# Output of a DFT surrogate for possibly hypothetical materials

ML-DFT (r2SCAN) predicts that Na2HPO3 (P21/c) (at 300 K) has an isotope-pure lattice thermal conductivity (LTC) of 1.7 W/(m·K). ML-r²SCAN with HSE06 band edges predicts that YAu deposited on AlN(10$\bar{1}$0) (remark: this method failed a lab check) has an n-SBH of 2.6 eV. ML-DFT (r2SCAN) predicts that a (001) slab of Cu$_{3}$In (Pmmn) has an E$_{vac}$ − E$_{F}$ of 4.5 eV. ML-r²SCAN with HSE06 band edges gives N on O's site in Mg2GeO4 (Imma) (remark: further charges may be stable) a trap level E$_{t}$ − E$_{v}$ (0/-1) of 2.7 eV. ML-RPBE gives a (111) slab of NiSnS$_{3}$ (Ibca) a RPBE E$_{ad}$(HCOO) of -0.4 eV. ML-DFT (r2SCAN) gives HgBeS2 (Fd-3m) (remark: without LO-TO splitting) a highest optical phonon frequency at Γ of 516 cm⁻¹. ML-DFT (r2SCAN) gives BeSn$_{2}$GeS$_{4}$O$_{16}$ (P$\bar{3}$m1) a K$_{0}$ of 46 GPa. ML-r²SCAN+rVV10 predicts that the In(101)/single-layer BiOI contact has an energy per unit area to separate the interface into unrelaxed slabs of 0.3 J m⁻².